Machine-learning estimates, not calculations

We ran ML-hybrid DFT (HSE06) on the titanium–phosphorus complex (TiC–PSi) in 4H-SiC (remark: shallow levels aren't counted) and found that its (1+/0) donor level above the valence band is 2.46 eV.